BaZrSe₃ (barium zirconium selenide) (Pnma), v_Se by ML-DD-RSH-CAM (remark: further charges may be stable) → (+/0) donor level above the valence band 1.18 eV
AgVO₃ (silver vanadium trioxide) (Cm), Si_V by ML-HSE06 (remark: further charges may be stable) → (+/0) donor level above the valence band 0.52 eV
Ca2CuRuO6 (P21/c), Dy on Ru's site by ML-DD-RSH-CAM (remark: further charges may be stable; 4f levels left out) → (+/0) donor level above the valence band 0.67 eV
BiIn₃S₄ (Cc), F_S by ML-r2SCAN+rVV10 with HSE06 band edges (remark: further charges may be stable) → (+/0) donor level above the valence band 1.18 eV
ordered Mg₀.₅Cd₀.₂₅Zn₀.₂₅S (I4̄2m), Li_Zn by ML-HSE06 (remark: further charges may be stable) → (+/0) donor level above the valence band 0.35 eV
La3YO6 (R-3), Zr on La's site by ML-r2SCAN with HSE06 band edges (remark: further charges may be stable) → (+/0) donor level above the valence band 5.00 eV
P₂O₅ (phosphorus(V) oxide) (Cc), Mn_P by ML-r2SCAN with HSE06 band edges (remark: further charges may be stable) → (+/0) donor level above the valence band 1.54 eV
SnC (tin monocarbide) (F4̄3m), Sn_C by ML-r2SCAN with HSE06 band edges (remark: further charges may be stable) → (+/0) donor level above the valence band 0.53 eV
MgIn₂O₄ (magnesium indate) (Fd3̄m), Hᵢ by ML-HSE06 (remark: further charges may be stable) → (+/0) donor level above the valence band 3.58 eV
As₂Ca₂Ge (P2₁/c), Sn_As by ML-HSE06 (remark: further charges may be stable) → (+/0) donor level above the valence band 0.02 eV
ordered BeSiAs₁.₅Sb₀.₅ (C2), Al_Be by ML-r2SCAN with HSE06 band edges (remark: further charges may be stable) → (+/0) donor level above the valence band 1.21 eV
LaScO₃ (lanthanum scandium oxide) (Pnma), Zr_La by ML-DD-RSH-CAM (remark: further charges may be stable) → (+/0) donor level above the valence band 5.88 eV
LiInSe₂ (LISe) (I4₁/amd), Inᵢ by ML-HSE06 (remark: further charges may be stable) → (+/0) donor level above the valence band 1.19 eV
MgZn3O4 (Cm), Al on Zn's site by ML-HSE06 (remark: further charges may be stable) → (+/0) donor level above the valence band 3.06 eV
Ga₃K (I4̄m2), Fe_K by ML-HSE06 (remark: further charges may be stable) → (+/0) donor level above the valence band 0.18 eV
InK₂P (Cmcm), Pd_In by ML-r2SCAN+rVV10 with HSE06 band edges (remark: further charges may be stable) → (+/0) donor level above the valence band 0.18 eV
MnI₂·6H₂O (P321), v_H by ML-r2SCAN+rVV10 with HSE06 band edges (remark: further charges may be stable) → (+/0) donor level above the valence band 0.75 eV
ordered CdTe₀.₂S₀.₈ (I4̄m2), Cr_Cd by ML-r2SCAN+rVV10 with HSE06 band edges (remark: further charges may be stable) → (+/0) donor level above the valence band 0.38 eV
C₁₀H₁₀N₂S₆Zn (C2/c), Ir_N by ML-HSE06 (remark: further charges may be stable) → (+/0) donor level above the valence band 0.68 eV
WMoN4H4 (P-6m2), Mo on W's site by ML-HSE06 (remark: further charges may be stable) → (+/0) donor level above the valence band 0.07 eV
RbBC8 (Ama2), interstitial H by ML-r2SCAN with HSE06 band edges (remark: further charges may be stable) → (+/0) donor level above the valence band 0.64 eV
BaIn2Se4 (Fddd), La on Ba's site by ML-HSE06 (remark: further charges may be stable) → (+/0) donor level above the valence band 2.58 eV
MgMoO₄ (magnesium molybdate) (C2/m), Hᵢ by ML-DD-RSH-CAM (remark: further charges may be stable) → (+/0) donor level above the valence band 4.69 eV
FeRuSiTi (F4̄3m), As_Si by ML-HSE06 (remark: further charges may be stable) → (+/0) donor level above the valence band 1.28 eV
Sc₂Si₂O₇ (scandium pyrosilicate) (Fd3̄m), Co_Sc by ML-HSE06 (remark: further charges may be stable) → (+/0) donor level above the valence band 0.21 eV
ScPO4 (I41/a), S on O's site by ML-HSE06 (remark: further charges may be stable) → (+/0) donor level above the valence band 1.58 eV
CaCd₃O₄ (Cmmm), Caᵢ by ML-r2SCAN with HSE06 band edges (remark: further charges may be stable) → (+/0) donor level above the valence band 1.57 eV
In₂MoO₆ (P4₂/mnm), Mg_O by ML-HSE06 (remark: further charges may be stable) → (+/0) donor level above the valence band 2.37 eV
AlCdNpO₆ (P3̄1c), Hᵢ by ML-r2SCAN with HSE06 band edges (remark: further charges may be stable) → (+/0) donor level above the valence band 1.81 eV
CdAs₂ (cadmium diarsenide) (I4₁22), Te_As by ML-r2SCAN+rVV10 with HSE06 band edges (remark: further charges may be stable) → (+/0) donor level above the valence band 0.91 eV
Ag₂CdGeS₄ (I4̄), Cd_S by ML-DD-RSH-CAM (remark: further charges may be stable) → (+/0) donor level above the valence band 1.55 eV
Al₄Ba₄O₁₇Sc₂Zn₄ (Pm), Hᵢ by ML-r2SCAN with HSE06 band edges (remark: further charges may be stable) → (+/0) donor level above the valence band 3.76 eV